Properties predicted by machine learning for real and hypothetical materials (not calculations):

- V2MnCdIr2Cu2 (I-4m2): ML-DFT-r2SCAN interband ε2 (1 eV) 43.9
- AgCu2Au (Cm, No. 8): ML-DFT-r2SCAN interband ε2 (1 eV) 9.1
- Y8Sn5Ge (I-4): ML-DFT-r2SCAN interband ε2 (1 eV) 29.4
- LaMgAg (I4/mmm): ML-DFT-r2SCAN interband ε2 (1 eV) 32.8
- Hf3Ti2Al (Cmmm, No. 65): ML-DFT-r2SCAN interband ε2 (1 eV) 43.8
- Hf4Np2Sc6W7N20 (C2/m, No. 12): ML-DFT-r2SCAN interband ε2 (1 eV) 22.0
- LaAg3Ta (I4mm, No. 107): ML-DFT-r2SCAN interband ε2 (1 eV) 37.7
- Mn6AuSn2 (C2/m, No. 12): ML-DFT-r2SCAN interband ε2 (1 eV) 33.9
- Mn6Mg2ON (P4/mmm): ML-DFT-r2SCAN interband ε2 (1 eV) 21.9
- La12B6Pd (Im-3, No. 204): ML-DFT-r2SCAN interband ε2 (1 eV) 42.9
- Au7SiBi2 (C2/m, No. 12): ML-DFT-r2SCAN interband ε2 (1 eV) 53.7
- LaNi3ZnPt (P2/m, No. 10): ML-DFT-r2SCAN interband ε2 (1 eV) 43.1
- Sr3Zn7Ga4 (C2/m, No. 12): ML-DFT-r2SCAN interband ε2 (1 eV) 42.3
- Ni4In2Zn3 (C2/m, No. 12): ML-DFT-r2SCAN interband ε2 (1 eV) 23.1
- Zr3CMn (Cmcm, No. 63): ML-DFT-r2SCAN interband ε2 (1 eV) 36.0
- Ba2SbGe (P21/m): ML-DFT-r2SCAN interband ε2 (1 eV) 5.32
- Ca35LaIn11Ni15 (I4/mcm, No. 140): ML-DFT-r2SCAN interband ε2 (1 eV) 32.5
- Sr3Mn4Nb15Mo8 (P-6m2, No. 187): ML-DFT-r2SCAN interband ε2 (1 eV) 47.1
- Ta3Ge4W9C4 (Cmcm, No. 63): ML-DFT-r2SCAN interband ε2 (1 eV) 48.0
- MgAu5Ni (I-4m2, No. 119): ML-DFT-r2SCAN interband ε2 (1 eV) 41.4
- NdRhGe (Pnma, No. 62): ML-DFT-r2SCAN interband ε2 (1 eV) 31.5
- IrZr11 (P6/mmm, No. 191): ML-DFT-r2SCAN interband ε2 (1 eV) 48.4
- MgNi2Hf (P63/mmc, No. 194): ML-DFT-r2SCAN interband ε2 (1 eV) 25.5
- Y4Ir3Zn16 (P63mc, No. 186): ML-DFT-r2SCAN interband ε2 (1 eV) 47.8
- Th2MnGaNiPd8 (Ibam, No. 72): ML-DFT-r2SCAN interband ε2 (1 eV) 34.5
- Zr6In2TaI (Imm2, No. 44): ML-DFT-r2SCAN interband ε2 (1 eV) 34.7
- Ru4In3Sn (C2/m, No. 12): ML-DFT-r2SCAN interband ε2 (1 eV) 11.5
- HfTa4Mn5 (P4/mmm): ML-DFT-r2SCAN interband ε2 (1 eV) 11.1
- La10CuNi3Rh5 (P4/mmm, No. 123): ML-DFT-r2SCAN interband ε2 (1 eV) 28.0
- MgAg4SnSbPd (Cm, No. 8): ML-DFT-r2SCAN interband ε2 (1 eV) 29.7
- Y3RhPt2Zn3 (P-62m, No. 189): ML-DFT-r2SCAN interband ε2 (1 eV) 41.1
- V6FeGe2 (P-62m): ML-DFT-r2SCAN interband ε2 (1 eV) 44.6